Surrogate-model predictions

According to ML-estimated r²SCAN, vacancy-assisted diffusion of substitutional O on Al sites in fcc Al (Fm-3m, #225) has a migration barrier of 0.78 eV.